Rough figures, taken from calculations and perturbed at random

hexagonal BN, Al_B–B_N pair by approximate HSE06 -> transition level ε(2+/+) measured from the VBM 0.66 eV
2H-Se2W in P63/mmc, O_Se–Re_W pair by approximate HSE06 (remark: the donor level of Re_W is probably too deep) -> E_b (O_Se^0 + Re_W^- -> (O_Se-Re_W)^-, isolated defects minus complex) -0.1 eV
AlAs in F-43m, O migration by the interstitial mechanism, zinc-blende, charge -2 by approximate r²SCAN -> energy barrier for three-dimensional migration 1.91 eV
monoclinic HfO2, Ti_Hf–H_i pair by approximate HSE06 -> E_b (Ti_Hf^2- + H_i^- -> (Ti_Hf-H_i)^3-, isolated defects minus complex) -0.14 eV
cubic diamond (C), As_C–Be_C pair by approximate HSE06 -> transition level ε(0/−) measured from the VBM 2.26 eV
GeO2 in P3121, Be migration by the interstitial mechanism, α-quartz, charge +2 by approximate HSE06 -> E_m along [0 0 1] 0.81 eV
β-Ga2O3 in C2/m, C on O's site next to Ge on Ga's site by approximate HSE06 (remark: C_O–Ge_Ga(+5) may not be converged; the host may rearrange around C_O–Ge_Ga(+5)) -> transition level ε(5+/+) measured from the VBM 1.12 eV
diamond cubic Si in Fd-3m, N_Si–S_Si pair by approximate HSE06 -> E_b (neutral defects, isolated defects minus complex) 2.5 eV
4H-CSi in P63mc, complex formed by a substitutional vanadium impurity at the Si site and H at an interstitial site by approximate HSE06 -> transition level ε(−/2−) measured down from the CBM 1.27 eV
bixbyite In2O3, Zn_In–V_In pair by approximate HSE06 (remark: the host may rearrange around Zn_In–v_In(+2); the host may rearrange around Zn_In–v_In(+1)) -> transition level ε(2+/+) measured from the VBM 0.31 eV
monoclinic O2Zr, H_i–O_i pair by approximate HSE06 -> E_b (H_i^+ + O_i^0 -> (H_i-O_i)^+, isolated defects minus complex) 0.76 eV
HfZrO4 in Pc, La on Zr's site next to N on O's site, an ordered alloy by approximate HSE06 (remark: the host may rearrange around La_Zr–N_O(+6); La_Zr–N_O(+6) may not be converged; La_Zr–N_O(+4) has rearranged away from the named sites; La_Zr–N_O(+4) may not be converged) -> transition level ε(6+/4+) measured from the VBM 0.31 eV